FeY7(BAs4O16)(AsO4)5 (P1), neutral O vacancy, O-rich / ML-r2SCAN+U / defect formation energy: 2.29 eV
Ba7Bi3N2 (P4/nmm) / ML-HSE / estimated bandgap energy: 0.00 eV
a-SrCH (atomic ratio Sr:C:H = 82:12:6, ρ = 2.336 g/cm³) / ML-r2SCAN+rVV10 (remark: a learned potential made the glass) / formation energy: 0.03 eV per atom
Ba3Si6O9N4 (P3), (11-20) surface / ML-r²SCAN / ionisation energy: 5.35 eV
Sn11GeSe24 (P-3m1), (10-13) surface plane / ML-r²SCAN / ionisation energy: 5.75 eV
Na2Ti6O13 (C2/m), N on O's site, in the growth that favours it most / ML-r2SCAN with HSE06 band edges (remark: further charges may be stable) / defect formation energy at mid-gap: 2.07 eV
CaGaNOF6 (Ima2), (101) surface plane / ML-r2SCAN+rVV10 / surface energy γ: 0.54 J/m^2
copper(I) tetrathiomolybdate (Cu2MoS4) (I-42m) / ML-r2SCAN and r2SCAN+rVV10 / ε_inf: 7.04
Sr4LuBiS4 (I4/m), (310) surface / ML-r2SCAN+rVV10 / ionisation energy: 3.38 eV
Pb2InGaTe5 (Cmc21) / ML-r2SCAN+rVV10 / estimated bandgap energy: 0.77 eV
barium orthotellurate (Ba3TeO6) (R-3), (0001) surface plane / ML-r²SCAN / ionisation energy: 3.36 eV
MgZr2O5 (Cmcm), Zr vacancy, growth conditions most conducive to defect formation / ML-r2SCAN with HSE06 band edges (remark: further charges may be stable) / defect formation energy at mid-gap: 4.00 eV
CaAl2SiF12 (R-3) / ML-r²SCAN / r2SCAN-calculated ε_inf: 1.89
a-Al0.9Nb0.1O1.6/1L-WS2 interface / ML-r2SCAN with hybrid band edges (remark: a learned potential made the glass; this method failed a lab check) / conduction band discontinuity (Al0.9Nb0.1O1.6 relative to WS2): 1.46 eV
a-Al20.9Si12.6W2.5O64 / ML-r²SCAN (remark: a learned potential made the glass) / static dielectric constant: 6.44
wolframite-type MgWO4(010)/Ba(110) interface / ML-r2SCAN+rVV10 with HSE06 band edges / n-type Schottky barrier: 0.35 eV
PdCo2As (Fm-3m) / ML-r²SCAN / K_0: 169 GPa
Li3HoPdRh (P4/mmm) / ML-r²SCAN / G-modulus: 25.4 GPa
Mg2Zn3Co3Pd9Au7 (P3m1) / ML-r²SCAN / G-modulus: 39.7 GPa
AlCuSi8Ni3Ge3 (P-3m1) / ML-r²SCAN / Drude plasma energy ħΩ_p: 3.68 eV
MgAlSi metallic glass (atomic ratio Mg:Al:Si = 58:29:13) / ML-r2SCAN+rVV10 (remark: a learned potential made the glass) / mass per unit volume: 2.35 g/cm^3
Pb5Zr2Ge3O15 (Pmm2), neutral O vacancy, O-rich / ML-r2SCAN+U / defect formation energy: 3.70 eV
MgCoZn (P-62m), (20-21) surface plane / ML-r²SCAN / work function Φ: 3.92 eV
YGa2 on CdS(10-10) / ML-r2SCAN with HSE06 band edges (remark: this method failed a lab check) / n-type Schottky barrier: -0.09 eV